Properties predicted by machine learning for known or invented materials (not first-principles results).

N_{Te} in tetragonal BaTe3 [#113] was studied in ML-HSE06 (remark: further charges may be stable), where its transition level above valence band (+1/0) equals 0.16 eV.
Within ML-r2SCAN, AlP(001) contacted by PtPb4 is found to have an interface energy of 0.86 J/m².